Compound & Space group & Case & Theory & Remark & Result \\
\hline
GaCuTeSe & I2$_{1}$2$_{1}$2$_{1}$, No. 24 & neutral point defect $\mathrm{Va_{Te}}$, in the tellurium-rich limit & ML-r2SCAN+rVV10 & - & formation energy 2.50 eV \\
a-Hf-Zr-Ba-O-N (cation ratio Hf:Zr:Ba = 77:14:9, N/(N+O) = 0.77) & - & - & ML-r2SCAN & a learned potential made the glass & static dielectric constant 24.6 \\
amorphous As23Ge15S62 & - & - & ML-r2SCAN+D3 & a learned potential made the glass & predicted gap without tail states 2.30 eV \\
Sr$_{3}$Ir & Pnma, No. 62 & Sr/Ir site exchange, charge: 0 & ML-r2SCAN & - & energy to exchange two nearby atoms 3.33 eV \\
interface of Ga$_{0.3125}$Al$_{0.6875}$As with In$_{0.0625}$Al$_{0.9375}$As$_{0.1875}$P$_{0.8125}$ (substrate: GaSb(001)) & - & - & ML-HSE06+SOC & this method failed a lab check & electron barrier from the first layer into the second -0.22 eV \\
Zn$_{4}$As$_{2}$Se & C2, No. 5 & temp. 300 K & ML-r2SCAN+rVV10 & - & isotopically pure lattice thermal conductivity 1.53 W/(m K) \\
a-Zn-Ta-O-N (cation ratio Zn:Ta = 85:15, N/(N+O) = 0.71) & - & - & ML-r2SCAN & a learned potential made the glass & static dielectric constant 16.2 \\
PbHClF2 & P21/m & - & ML-r2SCAN & without LO-TO splitting & highest zone-center phonon 3251 cm-1 \\
BL VOS$_{2}$ & - & - & ML-r2SCAN+rVV10 & this method failed a lab check & work of separation 0.337 J/m² \\
amorphous Fe81Ca9Sn10 & - & - & ML-r2SCAN & a learned potential made the glass & formation energy 0.15 eV/atom \\
WNiO$_{4}$ & Cmcm, No. 63 & - & ML-r2SCAN+U and HSE06 & - & static dielectric constant 7.0 \\
Ni$_{6}$VTi$_{5}$ & Immm, No. 71 & - & ML-r2SCAN & - & plasma frequency 2.75 eV \\
GeSb4Te5S5 & Fmm2 & - & ML-r2SCAN+rVV10 & - & shear modulus 12.5 GPa \\
Au$_{4}$Pd$_{2}$Ba$_{3}$ & C2/m, No. 12 & - & ML-r2SCAN & - & predicted band gap 0.00 eV \\
Al0.4375Ga0.5625As/InAs on Ge(110) & - & - & ML-HSE06+SOC & this method failed a lab check & electron barrier from the first layer into the second -0.92 eV \\
ScHfSi & P4/nmm & (001) surface & ML-r2SCAN & - & surface energy 1.03 J/m2 \\
PoScSeS(012) & I2$_{1}$2$_{1}$2$_{1}$, No. 24 & - & ML-BEEF-vdW, on RPBE's structures & - & adsorption energy of H by BEEF-vdW 0.08 eV \\
MoSbO$_{4}$ & Pna2$_{1}$, No. 33 & - & ML-r2SCAN+rVV10 & - & bulk modulus 106 GPa \\
I4/mmm XeF$_{2}$(101)/P2$_{1}$ HfZrO$_{4}$(102) [ferroelectric hafnia (210)] junction & - & - & ML-r2SCAN+rVV10 & this method failed a lab check & work of separation 0.98 J/m² \\
FeRaSi & Pnma, No. 62 & iron diffusing interstitially, path: the easiest & ML-r2SCAN on a learned potential's paths & - & migration barrier 0.85 eV \\
V$_{3}$Sc$_{2}$GaO$_{12}$ & C2, No. 5 & - & ML-r2SCAN, quasi-harmonic to first order & - & mean linear thermal expansion at 300 K by r2SCAN 5.5 10⁻⁶/K \\
ZnSnTeO6 & P42nm & - & ML-r2SCAN & - & hole mass 2.17 m_e \\
crystalline Re gate on amorphous SiO$_{2}$ & - & - & ML-r2SCAN & a learned potential made the glass & unrelaxed work of separation 1.09 J/m² \\
Pd$_{4}$S$_{5}$C$_{3}$ & P6$_{3}$/mmc, No. 194 & - & ML-r2SCAN & - & formation energy -0.05 eV/atom \\
Rh$_{9}$Fe$_{3}$Al$_{5}$Ti & P4/mmm, No. 123 & - & ML-r2SCAN & - & bulk modulus 216 GPa \\
V$_{3}$MnTi$_{2}$As & P2$_{1}$3, No. 198 & - & ML-r2SCAN & without LO-TO splitting & highest zone-center phonon 351 cm-1 \\
Ca$_{6}$MgPo$_{2}$H$_{24}$Rh$_{4}$ & P$\bar{3}$m1, No. 164 & - & ML-r2SCAN & without LO-TO splitting & highest zone-center phonon 2220 cm-1 \\
a-Y$_{0.56}$Si$_{0.44}$O$_{x}$ & - & - & ML-r2SCAN & a learned potential made the glass & formation energy -3.43 eV/atom \\
solid solution of barium in silver at a temperature of 600 K & - & - & ML-r2SCAN & - & free energy of segregation to grain boundaries -1.36 eV \\
Al(111)/Si-ended X1 oxyorthosilicate-structured La$_{2}$SiO$_{5}$(010) stack & - & - & ML-r2SCAN+rVV10 with HSE06 band edges & - & electron barrier 1.58 eV \\
interface of Ge with Ge$_{0.625}$Si$_{0.375}$ (substrate: Si$_{0.8125}$Ge$_{0.1875}$(110)) & - & - & ML-HSE06+SOC & this method failed a lab check & hole barrier from the first layer into the second 0.41 eV \\
In$_{3}$YO$_{6}$ & I4$_{1}$/amd, No. 141 & - & ML-r2SCAN & - & shear modulus 52 GPa \\